The numbers that follow are not calculations or measurements: all are machine-learned estimates of what the specified method would give. Some random noise has been added.

This section concerns P on O's site next to interstitial Ru in alpha-quartz GeO2 (P3121), whose Eb for neutral pair from neutral constituents (positive means attraction) in ML-estimated HSE06 is 4.06 eV.
The entry for Ti on Sn's site next to interstitial S in alpha-SnO (P4/nmm) records the ML-estimated HSE06 Eb (> 0 is attractive) for neutral pair from neutral constituents as 1.91 eV.
The table lists the ML-estimated HSE06 binding energy E<sub>b</sub> for neutral pair from neutral constituents (positive = bound) for a pair made of the Co interstitial and the Co interstitial in ZB InP as about 1.3 eV.
At the ML-estimated HSE06 level, the binding energy (neutral pair from neutral constituents, positive means attraction) for a Bi substitutional on Zn adjacent to a Sb substitutional on Zn in zinc-blende ZnSe (F4̄3m, #216) is 1.09 eV.
